Estimates, from a fitted model

-- ML-estimated C_11 of Fe0.45Mn0.55 is 133 GPa